MnIr3 in Pm-3m, (111) facet by ML-RPBE → RPBE ΔE_ads(*O) 0.31 eV
B18H13N3 in P-1 by ML-r2SCAN+rVV10 → effective mass (holes) 9.7 m_0
melt-quenched amorphous Si–Hf–Li–O (18.8 at.% Si, 12.4 at.% Hf, 4.3 at.% Li and 64.5 at.% O) by ML-r2SCAN with HSE06's shift (remark: a learned potential made the glass; this method failed a lab check) → predicted Tauc gap 6.17 eV
EuTiO3 (europium titanate) in Pnma, (001) facet by ML-DFT-r2SCAN → E_surf 1.26 J/m^2
melt-quenched amorphous GeSeS (atomic ratio Ge:Se:S = 28:67:5) by ML-DFT-r2SCAN (remark: a learned potential made the glass) → static dielectric constant ε_0 7.50
Fm-3m InTe(110) on F-43m YPtSb(110) by ML-r2SCAN+rVV10 (remark: this method failed a lab check) → separation work 1.41 J/m^2
FrNb3O6 in R-3 by ML-r2SCAN+rVV10 → K_0 85 GPa
largely disordered AlPd on amorphous HfO2, with 7 O/nm² at the interface by ML-DFT-r2SCAN (remark: a learned potential made the glass) → work of adhesion W_ad for rigid separation 4.16 J/m^2
RbCu2NbTe4 in Ama2, (111) facet by ML-DFT-r2SCAN → ionization energy 4.36 eV
amorphous Ti0.8B0.2O1.9/4H-SiC heterojunction by ML-r2SCAN with hybrid band edges (remark: a learned potential made the glass; this method failed a lab check) → conduction band offset (Ti0.8B0.2O1.9 relative to 4H-SiC) -0.21 eV
Hf6MnPd in I422 by ML-DFT-r2SCAN → K_0 114 GPa
KNpVO6 in C2 by ML-r2SCANh → predicted VBM–CBM gap 2.82 eV
Na6FeIr in Pm-3 by ML-DFT-r2SCAN → formation energy 0.24 eV per atom
LuTiAsWO9 in P-3m1 by ML-HSEsol → high-frequency relative permittivity 4.04
V3Mo3B8 in Pmm2 by ML-DFT-r2SCAN → plasma frequency 5.05 eV
NbGa3Hg2 in Pbcn by ML-DFT-r2SCAN (remark: without LO-TO splitting) → highest Γ-point phonon frequency 258 cm^-1
ZrAs3O7F3 in Cmmm by ML-r2SCAN+rVV10 → K_0 61 GPa
Y3Hf2N4 in P-3m1, (10-13) facet by ML-DFT-PBEsol → work function Φ 2.69 eV
a-NiCoP (atomic ratio Ni:Co:P = 57:10:33) by ML-DFT-r2SCAN (remark: a learned potential made the glass) → formation energy relative to the pure elements -0.37 eV per atom
C8H3NOS2 in P21/c, (010) facet by ML-DFT-r2SCAN → E_surf 0.07 J/m^2
La5Y4CuRh5 in Pmn21 by ML-DFT-r2SCAN → formation energy -0.62 eV per atom
Ti2Al3 in P4/nmm, (101) facet by ML-DFT-r2SCAN → E_surf 1.77 J/m^2
melt-quenched amorphous In–Al–O (22 at.% In, 18 at.% Al and 60 at.% O) by ML-DFT-r2SCAN (remark: a learned potential made the glass) → static dielectric constant ε_0 12.7
BaIn2As2 in P21/m by ML-r2SCAN+rVV10 → mean κ_lat at 300 K with no phonon–isotope scattering (r2SCAN phonon BTE) 2.06 W m-1 K-1